Neural-network predictions for possibly hypothetical materials (not first-principles results):

* Gd2IrO5 [P-1]: ML-GW (G0W0@r2SCAN) estimated smallest direct gap including spin–orbit coupling (SOC) 1.4 eV
* C10H6V2O2 [P-1]: ML-HSE06 hybrid DFT estimated SOC-corrected band gap 2.6 eV
* B2 F1 La1 O4 [#61]: ML-r2SCAN meta-GGA first moment of the normalized phonon density of states 538 1/cm
* Mo2 O8 Sm1 Tl1 [#60], at 300 kelvin: ML-r2SCAN meta-GGA wave-like tunneling share of κ_L in percent 37
* alpha-BaCu2S2, Ba_S: ML-r2SCAN+rVV10 with HSE06 band edges (remark: further charges may be stable) (1+/0) level's depth below the conduction band minimum 0.7 eV
* Pd2 Sb1 Te1 [#187]: ML-r2SCAN meta-GGA crystal density 9.0 g/cm3
* Rh3 Sc1 Y2 [#123]: ML-r2SCAN meta-GGA small-sphere absorption in water over the 400–700 nm range 23 μm²/μm³
* In0.5625Ga0.4375As0.875P0.125/Al0.9375Ga0.0625As on In0.375Ga0.625P(001): ML-HSE06+SOC estimated E_g(In0.5625Ga0.4375As0.875P0.125) 0.8 eV